Rough figures, taken from calculations and perturbed at random.

The table lists the approximate r2SCAN meta-GGA interfacial segregation energy relative to bulk Al$_{0.25}$Ga$_{0.75}$N for P incorporated on the N sublattice at the Al$_{0.25}$Ga$_{0.75}$N-on-GaN(0001) interface (0.71×10¹⁴ per cm²) as about -0.3 eV.
For the upper bound on the 3D migration barrier of Pt migration by the interstitial mechanism in InGaAs2 (P-4m2, ordered zinc-blende, charge +1, unpaired electrons: 1) (remark: The search reached its limit of time before it had tried every likely hop, so a lower path is likelier than usual), approximate r2SCAN meta-GGA yields 0.9 eV.
The approximate HSE06 hybrid DFT prediction for the metastable triple acceptor level (-2/-3) below E$_c$ of a substitutional silicon impurity at the boron site adjacent to boron on the nitrogen site in hexagonal boron nitride (remark: B_N–Si_B(-3) may not be converged) is 0.34 eV.
With the approximate HSE06 hybrid DFT functional, the transition level (+1/-1) above E$_v$ for an indium monovacancy adjacent to a substitutional silicon impurity at the gallium site in monoclinic InGaZnO$_4$ (IGZO) (P2/m, an ordered alloy) (remark: Si_Ga–v_In(+1) can rearrange into a lower defect; the host may rearrange around Si_Ga–v_In(+1); Si_Ga–v_In can rearrange into a lower defect) works out to about 1.2 eV.
This section concerns a Σ9(221) grain boundary in Cu with C in hole 1 and C for its roomy atom and its tight atom taken out, whose segregation energy normalized by the number of defects in approximate r2SCAN (Ansatz, relaxing) is about -1.4 eV.
Based on approximate r2SCAN meta-GGA, the interfacial segregation energy relative to bulk InP for substitutional Sc on the Ga or In site at the In$_{0.5}$Ga$_{0.5}$As/InP(001) heterointerface (1.43×10¹⁴ per cm²) is estimated at -0.05 eV.
